Machine-learning estimates, not calculations

estimated r2SCAN+rVV10 gives Ni(001) on V-ended VB2(0001) (aluminium diboride structure) (remark: this method has passed no lab check, and failed one on pairs that react) an ideal work of separation of 5.72 J m⁻².